Compound & Space group & Theory & Result \\
\hline
PtLi$_2$Br$_6$ (0001) surface & R$\bar{3}$ & ML-r2SCAN+rVV10 & valence band maximum below the vacuum level 7.23 eV \\
HfMnI$_6$ (21$\bar{3}$0) surface & P$\bar{3}$1c & ML-r2SCAN+rVV10 & γ$_{surf}$ 0.19 J/m^2 \\